According to ML-DFT (r2SCAN), Zr4Co7Ge6 (Im-3m) has a density of states at the Fermi level of 0.39 per eV per atom. At the ML-r2SCAN+rVV10 level, Ca2SbSe (R-3m) shows a density of states at the Fermi level of 0.43 per eV per atom. At the ML-DFT (r2SCAN) level, Sc2TiO4 (I4/mmm) shows a density of states at the Fermi level of 0.19 per eV per atom. At the ML-DFT (r2SCAN) level, RbMg6ScIr3N (P21/m) shows a density of states at the Fermi level of 0.39 per eV per atom. According to ML-DFT (r2SCAN), SrNi10Sb6 (Pnma) has a density of states at the Fermi level of 0.54 per eV per atom. At the ML-DFT (r2SCAN) level, Ta9Al2GaAu6 (P4/mmm) shows a density of states at the Fermi level of 0.61 per eV per atom. At the ML-r2SCAN+rVV10 level, La4PdBi2 (Cmcm) shows a density of states at the Fermi level of 0.8 per eV per atom. According to ML-r2SCAN+rVV10, Y4Cu5As8 (P1) has a density of states at the Fermi level of 0.14 per eV per atom. According to ML-DFT (r2SCAN), Mg5Nb2InRh5S4 (P3m1) has a density of states at the Fermi level of 0.24 per eV per atom. According to ML-DFT (r2SCAN), TiTa2Si (Cmcm) has a density of states at the Fermi level of 0.61 per eV per atom. At the ML-DFT (r2SCAN) level, Y2PtZn4Ga3 (P-4m2) shows a density of states at the Fermi level of 0.39 per eV per atom. At the ML-DFT (r2SCAN) level, Ca2Ru3IrAs4 (P-4m2) shows a density of states at the Fermi level of 0.39 per eV per atom. At the ML-r2SCAN+rVV10 level, Rh2Si (Pnma) shows a density of states at the Fermi level of 0.71 per eV per atom. At the ML-DFT (r2SCAN) level, La2Pd7Pt12 (P-6) shows a density of states at the Fermi level of 1.0 per eV per atom. At the ML-DFT (r2SCAN) level, Ca3PdGe3 (C2/m) shows a density of states at the Fermi level of 0.30 per eV per atom. At the ML-DFT (r2SCAN) level, Ti3V (I4/mmm) shows a density of states at the Fermi level of 0.9 per eV per atom. According to ML-DFT (r2SCAN), Cu2AuSiO4 (I-42m) has a density of states at the Fermi level of 0.44 per eV per atom. At the ML-DFT (r2SCAN) level, Ag6B5 (Cm) shows a density of states at the Fermi level of 0.18 per eV per atom. According to ML-DFT (r2SCAN), CaPd8As4 (I4/m) has a density of states at the Fermi level of 0.40 per eV per atom. According to ML-DFT (r2SCAN), PtGeSi (P21/c) has a density of states at the Fermi level of 0.37 per eV per atom. According to ML-DFT (r2SCAN), ScCo6Zn2Sn4 (P6/mmm) has a density of states at the Fermi level of 0.53 per eV per atom. According to ML-DFT (r2SCAN), Ta2AlSi (Pmmn) has a density of states at the Fermi level of 0.40 per eV per atom. According to ML-DFT (r2SCAN), MgPd5As2 (Immm) has a density of states at the Fermi level of 0.47 per eV per atom. According to ML-DFT (r2SCAN), Y3Zr6Pt3Rh4Au12 (Pmmn) has a density of states at the Fermi level of 0.41 per eV per atom.